Machine-learned estimates follow: all values approximate what the named method would give, and none is a calculation or measurement. Some random noise has been added.

What does ML-r2SCAN give for the best-site segregation energy of Ni at an interstitial site where V3Sn meets Si(111) (remark: an idealized interface)? -2.0 eV.
The short answer is that the ML-r2SCAN interface segregation energy (lowest-energy interface site minus semiconductor bulk site) for N occupying one Si site at the interface of Si(111) with an overlayer of TiC (remark: an idealized interface) is about -3.50 eV.
With the ML-r2SCAN functional, the interfacial segregation energy for an interstitial B atom at the plane of contact between PdSi and Si(110) (remark: an idealized interface) works out to -3.1 eV.
For the Cr interstitial at the interface between Zr5Si3 and Ge(110) (remark: an idealized interface), we find the ML-r2SCAN interface segregation energy (referenced to the dopant inside the semiconductor, negative if the best interface site attracts it) to be -3.03 eV.
Within ML-r2SCAN, the segregation energy (dopant energy at the best interface site minus that inside the semiconductor) for Mg at a site normally held by Si sitting between the ZrW2 film and the Si(110) surface (remark: an idealized interface) comes to -3.7 eV.
Evaluating the segregation energy (negative when the best interface site is more stable than a site inside the semiconductor) for the HfW2/Si(110) interface with the In-on-Si substitution (remark: an idealized interface) with ML-r2SCAN gives -1.3 eV.
For reference, the ML-r2SCAN segregation energy per atom (most stable interface position minus a position inside the semiconductor) for Al on a host lattice site at the buried interface of Nb-covered Si(001) (remark: an idealized interface) is about -1.2 eV.
The ML-r2SCAN value of the segregation energy for one Cu atom in an interstitial position at the plane of contact between Al and Si(110) (remark: an idealized interface) is -1.6 eV.
With the ML-r2SCAN functional, the interface segregation energy (referenced to the dopant inside the semiconductor, negative if the best interface site attracts it) for the B-on-Ge substitution at the buried interface of Er3Si5 (AlB2 type with ordered vacancies)-covered Ge(001) (remark: an idealized interface) works out to -0.43 eV.
Result for Be on the Si sublattice in the interfacial region of Ni3B/SiGe(110) (remark: an idealized interface), ML-r2SCAN level, interfacial segregation energy: -0.7 eV.
We consider Ag at an interstitial site at the interface of Sc (hcp) on Ge(110) (remark: an idealized interface), for which the ML-r2SCAN segregation energy (final minus initial energy as the dopant leaves the semiconductor interior for the best interface site) is -2.4 eV.
